Estimated by a model fitted to DFT

surrogate HSE06 run on 3C-silicon carbide (space group #216), B substitutional on C paired with a Fe interstitial (B_C–Fe_i) (remark: shallow levels aren't counted) finished: (0/+) CTL above the VBM = 1.32 eV
ML-estimated HSE06 run on h-BN (space group P63/mmc), Fe on B's site next to interstitial O (remark: shallow levels aren't counted) finished: (3-/2-) CTL above the VBM = 5.16 eV
estimated HSE06 run on monoclinic gallium oxide, Mo substitutional on Ga paired with a Zr substitutional on Ga (MoGa–ZrGa) (remark: shallow levels aren't counted) finished: (2+/3+) CTL above the VBM = 1.7 eV
ML-estimated HSE06 run on c-silicon, substitutional Al paired with a Mn interstitial (Al_Si–Mn_i) (remark: shallow levels aren't counted) finished: (0/+) CTL above the VBM = 0.88 eV
surrogate HSE06 run on anatase titanium dioxide, Mg substitutional on Ti paired with a vanadium interstitial (remark: shallow levels aren't counted) finished: (+/3+) CTL above the VBM = 0.86 eV
ML-predicted HSE06 run on zinc-blende aluminum arsenide, C substitutional on As paired with a Mg substitutional on Al (CAs–MgAl) (remark: shallow levels aren't counted) finished: (2-/-) CTL above the VBM = 0.2 eV
surrogate HSE06 run on monoclinic ZrO2 (space group P21/c), Ga on Zr's site next to interstitial Cu (remark: shallow levels aren't counted) finished: (0/+) CTL above the VBM = 2.72 eV
ML-predicted HSE06 run on theta-alumina (space group #12), La substitutional on Al paired with a Na interstitial (La_Al–Na_i) (remark: shallow levels aren't counted) finished: (-/+) CTL above the VBM = 6.16 eV
ML-estimated HSE06 run on zinc-blende Si0.5Ge0.5, Au substitutional on Ge paired with a C substitutional on Si (AuGe–CSi), modeled as an ordered alloy (remark: shallow levels aren't counted) finished: (2-/-) CTL above the VBM = 1.01 eV
estimated HSE06 run on rhombohedral lanthanum aluminate (space group #167), Ge substitutional on Al paired with antisite O on the Al sublattice (GeAl–OAl) (remark: shallow levels aren't counted) finished: (+/2+) CTL above the VBM = 2.73 eV
ML-predicted HSE06 run on carbon (C) (space group #227), substitutional Se paired with a Li interstitial (Se_C–Li_i) (remark: shallow levels aren't counted) finished: (0/+) CTL above the VBM = 3.85 eV
ML-predicted HSE06 run on wurtzite gallium nitride (space group #186), Sb substitutional on Ga paired with a Se substitutional on N (SbGa–SeN) (remark: shallow levels aren't counted) finished: (+/3+) CTL above the VBM = 2.88 eV
ML-predicted HSE06 run on α-quartz silica (space group #154), N substitutional on O paired with a Si vacancy (NO–VSi) (remark: shallow levels aren't counted) finished: (5-/3-) CTL above the VBM = 7.15 eV
ML-predicted HSE06 run on 2H-tungsten diselenide (space group #194), O substitutional on Se paired with a Si substitutional on W (OSe–SiW) (remark: shallow levels aren't counted) finished: (2-/-) CTL above the VBM = 0.76 eV
ML-predicted HSE06 run on CaF2 (space group Fm-3m), B on Ca's site next to S on F's site (remark: shallow levels aren't counted) finished: (2-/0) CTL above the VBM = 8.27 eV
ML-estimated HSE06 run on o-hafnium oxide (space group #29), Nb substitutional on Hf paired with a F interstitial (Nb_Hf–F_i) (remark: shallow levels aren't counted) finished: (-/0) CTL above the VBM = 3.97 eV
ML-predicted HSE06 run on wurtzite aluminum nitride, Fe substitutional on Al paired with a Sr substitutional on Al (FeAl–SrAl) (remark: shallow levels aren't counted) finished: (2-/-) CTL above the VBM = 3.98 eV
ML-estimated HSE06 run on ordered Hf0.5Zr0.5O2 (space group #7), Ta substitutional on Hf paired with a Ti substitutional on Hf (TaHf–TiHf), modeled as an ordered alloy (remark: shallow levels aren't counted) finished: (4-/2-) CTL above the VBM = 5.28 eV
ML-predicted HSE06 run on beta-silicon nitride, Ag substitutional on Si paired with an Al substitutional on Si (AgSi–AlSi) (remark: shallow levels aren't counted) finished: (2-/-) CTL above the VBM = 1.54 eV
surrogate HSE06 run on cubic BAs (space group F4̄3m), bromine-for-arsenic substitution paired with an interstitial oxygen atom (remark: shallow levels aren't counted) finished: (0/+) CTL above the VBM = 1.22 eV
ML-predicted HSE06 run on IGZO (InGaZnO4) (space group #10), Li substitutional on Zn paired with a Mg substitutional on In (LiZn–MgIn), modeled as an ordered alloy (remark: shallow levels aren't counted) finished: (0/+) CTL above the VBM = 0.29 eV
surrogate HSE06 run on 2H-tungsten disulfide, Ba substitutional on W paired with a Se substitutional on S (BaW–SeS) (remark: shallow levels aren't counted) finished: (-/0) CTL above the VBM = 0.56 eV
surrogate HSE06 run on A-type lanthanum oxide, Sb substitutional on La paired with a H interstitial (Sb_La–H_i) (remark: shallow levels aren't counted) finished: (-/+) CTL above the VBM = 3.34 eV
ML-predicted HSE06 run on molybdenite (molybdenum disulfide) (space group #194), Si substitutional on Mo paired with an Y substitutional on Mo (SiMo–YMo) (remark: shallow levels aren't counted) finished: (2-/-) CTL above the VBM = 0.62 eV